Surrogate-model predictions

| Compound | Theory | Remark | Work of separation [J m-2] |
|---|---|---|---|
| hexagonal YB₂ (112̄0) with an orthorhombic CaAg (010) overlayer | surrogate r2SCAN+rVV10 | - | 1.6 |
| TiSi₂ (010) [Cmcm] with a rhombohedral HgIn (101̄4) overlayer | surrogate r2SCAN+rVV10 | - | 2 |
| P4/mmm FePd(001) on I41/amd Mo2N(001) | surrogate r2SCAN+rVV10 | - | 4.7 |
| bcc Ra (100) with a tetragonal Hf₅Te₄ (110) overlayer | surrogate r2SCAN+rVV10 | - | 0.7 |
| monoclinic Nb₆C₅ (110) with a tetragonal NbAs (101) overlayer | surrogate r2SCAN+rVV10 | - | 3.1 |
| body-centered tetragonal In (110) with a monoclinic CoGe (110) overlayer | surrogate r2SCAN+rVV10 | - | 2.2 |
| monoclinic TaS₃ (102̄) with a delafossite PtCoO₂ (011̄2) overlayer | surrogate r2SCAN+rVV10 | - | 0.7 |
| Fm-3m Ni(111) on C2/m CuAl(11-2) | surrogate r2SCAN+rVV10 | - | 3.7 |
| hexagonal CdSe (101̄0) with a β′-TaRu (101) overlayer | surrogate r2SCAN+rVV10 | this method failed a lab check: work of separation | 1.7 |
| rhombohedral ZnSnF₆ (011̄2) with a tetragonal Ti₅Te₄ (110) overlayer | surrogate r2SCAN+rVV10 | this method failed a lab check: work of separation | 0.6 |
| tetragonal Ta₂Ni (211) with a tetragonal Hf₃Ge₂ (110) overlayer | surrogate r2SCAN+rVV10 | - | 4.5 |
| P63/mmc Ti3SiC2(0001) on Fm-3m NdTe(100) | surrogate r2SCAN+rVV10 | - | 2.1 |
| Os (0001)/TaSi₂ (101̄1) (C40 type) | surrogate r2SCAN+rVV10 | this method has passed no lab check, and failed one on pairs that react | 4.4 |
| hexagonal VB₂ (101̄2) with a CsCl-type YbIn (100) overlayer | surrogate r2SCAN+rVV10 | - | 3 |
| P42/mnm TaO2(100) on Fm-3m PtIn2(111) | surrogate r2SCAN+rVV10 | - | 0.5 |
| cubic CsPbCl₃ (110) with an orthorhombic Cr₃C₂ (100) overlayer | surrogate r2SCAN+rVV10 | this method failed a lab check: work of separation | 1.3 |
| rock-salt KH (100) with a cubic LaTe (100) overlayer | surrogate r2SCAN+rVV10 | this method failed a lab check: work of separation | 0.4 |
| tetragonal FePt (001) with a hexagonal Zr₅Si₃ (0001) overlayer | surrogate r2SCAN+rVV10 | - | 4.4 |
| α2-Ti₃Al (101̄0) with a rhombohedral Pt₃Te₄ (0001) overlayer | surrogate r2SCAN+rVV10 | - | 2.2 |
| rock-salt LiH (100) with an orthorhombic As₂O₅ (100) overlayer | surrogate r2SCAN+rVV10 | - | 1.8 |
| orthorhombic Ag₃AsS₄ (010) with a trigonal HfSe₂ (0001) overlayer | surrogate r2SCAN+rVV10 | - | 0.3 |
| tetragonal SnO₂ (100) with a bcc Ta (100) overlayer | surrogate r2SCAN+rVV10 | this method failed a lab check: work of separation | 4.1 |
| Pnnm Zr2Se(010) on Pmn21 Cu2ZnSiS4(010) | surrogate r2SCAN+rVV10 | this method failed a lab check: work of separation | 1.7 |
| hexagonal NbN (101̄0) with a β′-NbRu (101) overlayer | surrogate r2SCAN+rVV10 | - | 3.6 |